Output of a DFT surrogate for real and hypothetical materials

| formula | space group | theory | static dielectric constant ε_0 |
|---|---|---|---|
| KBa3Ce3PaAs8 | R-3m | ML-DFT (r2SCAN) | 28 |
| CsAlTiO4 | Imm2 | ML-r2SCANh | 8 |
| CsVS2 | R-3m | ML-r2SCAN+U and HSE06 | 13 |
| CaTeO4 | P2/c | ML-DFT (r2SCAN) | 11 |